Estimates, from a fitted model

# ML-estimated room-temperature thermal conductivity [W/(cm K)]; ML-estimated formation enthalpy [eV/atom]; ML-estimated volume per atom [Å³]; ML-estimated volume modulus [GPa]; ML-estimated Debye temperature θ_D [K]
BaNa8O5 is 0.0250, -1.66, 15.4, 52, 414
Si0.74Ge0.26Ru is 0.068, -0.58, 13.2, 200, 453
europium nickel antimonide EuNiSb is 0.087, -0.84, 23, 65, 225
SnS0.19Se0.81 is 0.0110, -0.46, 26, 35, 193
Cs3Sb2I6F3 is 0.00293, -1.50, 38, 13, 116
AgLuTe2 is 0.0095, -0.95, 29, 45, 171
O1 S1 (P-3m1, no. 164) is 0.0482, -0.83, 19.4, 9, 211
C12 Cd1 Cl14 is 0.0164, -0.18, 20, 11, 181
thulium europium aluminum antimonide Tm5Eu5Al2Sb9 is 0.0161, -1.11, 30, 51, 204
CdSn0.1Ge0.9P2 is 0.073, -0.17, 22, 77, 333
platinum palladium selenide Pt0.8Pd0.2Se2 (P-3m1, no. 164) is 0.0392, -0.35, 20, 52, 209
BaAg2Se2 is 0.0064, -1.03, 26, 47, 182
potassium praseodymium titanium oxide KPrTi2O6 (Pm-3m, no. 221) is 0.0346, -3.33, 12.0, 170, 559
Cu3NbS3.72Se0.28 is 0.0325, -0.71, 20, 44, 289
lanthanum strontium niobium oxide La0.01Sr1.99Nb2O7 is 0.0135, -3.19, 13.7, 110, 426
zinc beryllium selenide Zn0.72Be0.28Se is 0.054, -0.89, 21, 72, 306
Ba3GaSb3 is 0.0086, -1.03, 38, 31, 182
nickel chromium sulfide NiCr3S4 is 0.0262, -0.80, 15.7, 80, 371
thulium indium silver oxide Tm2InAgO5 is 0.0306, -2.71, 13.9, 140, 329
Er2 Lu2 O21 Si6 Tm2 is 0.0402, -3.55, 12.6, 160, 481
In2 Se6 Si1 Sr1 is 0.0058, -0.99, 27, 36, 200
cesium cadmium fluoride Cs2CdF4 is 0.0124, -2.77, 21, 35, 211
Cd3 La1 Sb3 is 0.0147, -0.46, 30, 45, 193
intermetallic CeGa12Os4 is 0.0374, -0.34, 17.0, 130, 301
intermetallic Al2Ga is 1.36, -0.04, 17.2, 73, 341
B6 Ge3 Ni11 Zr3 is 0.129, -0.55, 11.1, 200, 448
rhenium antimonide Re3Sb7 is 0.056, 0.02, 22, 130, 288
terbium nitride Tb3N2 (Pnma, no. 62) is 0.162, -1.51, 18.3, 110, 330
barium cesium rhenium fluoride BaCs2ReF8 is 0.0078, -3.06, 18.8, 30, 195
Br1 F4 Tl1 (C2/c, no. 15) is 0.0082, -1.41, 18.3, 21, 157
Ba1 Bi1 F1 Se3 Sr1 (P4/nmm, no. 129) is 0.0067, -1.95, 28, 40, 202
Ba4ErFe3O10 is 0.0228, -2.68, 15.6, 110, 361